- LiMgInF<sub>6</sub> in C2, monoclinic: ML-r2SCAN+U shifted to the HSE06 gap theoretical maximum power conversion efficiency of a 0.5 μm thick solar cell from direct absorption 0.0 %
- Pd<sub>2</sub>XeF<sub>14</sub> in P-1, triclinic: ML-r2SCAN+rVV10 shifted to the HSE06 gap theoretical maximum power conversion efficiency of a 0.5 μm thick solar cell from direct absorption 2.2 %
- Cu<sub>2</sub>MgB<sub>2</sub>O<sub>6</sub> in P2<sub>1</sub>/c, monoclinic: ML-r2SCAN shifted to the HSE06 gap theoretical maximum power conversion efficiency of a 0.5 μm thick solar cell from direct absorption 0.1 %
- Rb<sub>3</sub>PS<sub>4</sub> in Pnma, orthorhombic: ML-r2SCAN+rVV10 shifted to the HSE06 gap theoretical maximum power conversion efficiency of a 0.5 μm thick solar cell from direct absorption 0.0 %
- Cu<sub>2</sub>Mg<sub>7</sub>S<sub>8</sub> in P-3m1, trigonal: ML-r2SCAN shifted to the HSE06 gap theoretical maximum power conversion efficiency of a 0.5 μm thick solar cell from direct absorption 2.2 %
- RbBeAcF<sub>6</sub> in P2<sub>1</sub>/m, monoclinic: ML-r2SCAN shifted to the HSE06 gap theoretical maximum power conversion efficiency of a 0.5 μm thick solar cell from direct absorption 0.0 %
- Sr<sub>3</sub>(BO<sub>3</sub>)<sub>2</sub> in Pnnm, orthorhombic: ML-r2SCAN shifted to the HSE06 gap theoretical maximum power conversion efficiency of a 0.5 μm thick solar cell from direct absorption 0.0 %
- O<sub>8</sub>Br<sub>16</sub>Au<sub>2</sub>N<sub>8</sub>Zn in C2/m, monoclinic: ML-r2SCAN+rVV10 shifted to the HSE06 gap theoretical maximum power conversion efficiency of a 0.5 μm thick solar cell from direct absorption 14.9 %
- YAl2(BO3)2(OH)3 in P3: ML-r2SCAN+rVV10 shifted to the HSE06 gap theoretical maximum power conversion efficiency of a 0.5 μm thick solar cell from direct absorption 0.0 %
- C<sub>11</sub>H<sub>10</sub>F<sub>2</sub>O<sub>2</sub> in P-1, triclinic: ML-r2SCAN+rVV10 shifted to the HSE06 gap theoretical maximum power conversion efficiency of a 0.5 μm thick solar cell from direct absorption 0.1 %
- BaFe(CN2)2 in Pbca: ML-r2SCAN shifted to the HSE06 gap theoretical maximum power conversion efficiency of a 0.5 μm thick solar cell from direct absorption 1.7 %
- TlCoScF<sub>6</sub> in C2/m, monoclinic: ML-r2SCAN+U shifted to the HSE06 gap theoretical maximum power conversion efficiency of a 0.5 μm thick solar cell from direct absorption 0.0 %